crystal  space group  theory  atomic volume [Å^3/atom]
MgZrScIn2GaAu  P1  ML-r2SCAN  20.7